Machine-learning estimates, not calculations

cubic CoCr2O4(110) with a cubic Ti2C(110) overlayer; surrogate r²SCAN+rVV10 (remark: this method failed a lab check: work of separation); work of separation 5.03 J/m²